monoclinic Ni5Te2 (space group C2/c) was studied in ML-DFT (r2SCAN), where its resistivity at 300 K equals 46 μΩ cm.
cubic Lu3Pd8Sb4 (space group Fm-3m) was studied in ML-DFT (r2SCAN), where its resistivity at 300 K equals 85 μΩ cm.
Within ML-DFT (r2SCAN), rhombohedral Ca4ScSe8Y3 (space group R-3m) is found to have a resistivity at 300 K of 33 μΩ cm.
Within ML-DFT (r2SCAN), hexagonal InSbSn2 (space group P-6m2) is found to have a resistivity at 300 K of 20 μΩ cm.